Estimates, from a fitted model

# ML-estimated bulk modulus [GPa]; ML-estimated atomic volume [Å³]
B2Pd is 225 9.31
cubic PO (Fm-3m, no. 225) is 14.3 16.28
CaFePF is 83 15.18
Rh4Eu is 163 16.95
La0.04Al1.1Ti2.96C1.8 is 156 13.17
NbAlAgC is 153 14.29
RbZnH3 is 15.2 17.13
Ta2MgC is 183 14.98
Sn2Ge is 54 29.9
Mg3Cl3Br is 26.0 23.3
ZrIn6Hg3S14 is 67 22.7
rhombohedral Y0.7Al1.3Te3 (R-3c, no. 167) is 31.4 31.2
EuVO3 is 195 11.46
Ni4Si2O7(OH)2 is 122 9.65
cubic Cu1.73Ag0.05Se (Fm-3m, no. 225) is 79 17.02
Mg0.1613Zn0.0537Fe0.762O is 159 10.20